Provenance: each value below was estimated by a machine-learned model emulating the named method, and none was calculated or measured. Some random noise has been added.

When Bi on O's site next to Nb on Y's site in cubic Y2O3 (Ia-3) is treated with ML-HSE06, the pairing energy (energy released on pairing) for neutral defects is 3.7 eV.
According to ML-HSE06, the pair binding energy (neutral pair from neutral constituents, energy released on pairing) for the Pt-Na pair (PtGa–NaGa) in beta-Ga2O3 (C2/m) equals 1.3 eV.
Turning to the P-Nb pair (P_O–Nb_i) in cuprite (cuprous oxide), the ML-HSE06 pair binding energy for neutral defects (> 0 is attractive) amounts to 1.9 eV.
According to ML-HSE06, the complex binding energy (neutral pair from neutral constituents, positive if bound) for a C–Si defect pair (CW–SiS) in 2H-WS2 (P63/mmc, No. 194) equals 2.7 eV.
For interstitial H next to interstitial Mn in zinc-blende AlAs (F-43m), we find the ML-HSE06 pairing energy (neutral pair from neutral constituents, positive = bound) to be 1.94 eV.
Checked the ML-HSE06 binding energy (positive if they attract) (between neutral defects) for a defect pair of chromium at an interstitial site and a substitutional antimony impurity at the lanthanum site (Cr(i)–Sb(La)) in hexagonal La2O3 (P-3m1, no. 164) and got 1.7 eV.
